# Surrogate-model predictions for possibly hypothetical materials (not calculations)

When a single nickel impurity atom in Zr (P6/mmm, No. 191) is calculated with ML-r2SCAN, the heat of solution with respect to the pure elemental solute is 0.53 eV.
When a single tin impurity atom in Au (Fm3̄m, No. 225) is calculated with ML-r2SCAN, the heat of solution with respect to the pure elemental solute is 0.10 eV.
We ran ML-r2SCAN on a single phosphorus impurity atom in Ag (P6₃/mmc, No. 194) and found that its heat of solution with respect to the pure elemental solute is 0.68 eV.
We ran ML-r2SCAN on a dilute N solute in Nb (Im-3m) and found that its heat of solution with respect to the pure elemental solute is -1.16 eV.
We ran ML-r2SCAN on a single sulfur impurity atom in Ir (Im3̄m, No. 229) and found that its heat of solution with respect to the pure elemental solute is 2.80 eV.
When a single scandium impurity atom in Mn (I4̄3m, No. 217) is calculated with ML-r2SCAN, the heat of solution with respect to the pure elemental solute is -0.26 eV.
We ran ML-r2SCAN on a single gallium impurity atom in face-centered cubic Mg and found that its heat of solution with respect to the pure elemental solute is -0.29 eV.